According to ML-r²SCAN, Mn6Nb2AlV4Te2 (space group P3m1) has a transverse sound speed of 2.65 km/s.
At the ML-r²SCAN level, Ti3V6WO14 (space group Cm, monoclinic) (temp. 300 K) shows a median lifetime (heat carriers) of 23.7 ps.
At the ML-r²SCAN level, Zr8PSe3S4 (space group R-3m, rhombohedral) shows a sunlight absorbed by an opaque piece of 36.6 %.
At the ML-r²SCAN shifted to the HSE06 gap level, KRaH3 (space group Pm-3m, cubic) shows a direct absorption at 589 nm of 0.0 per μm.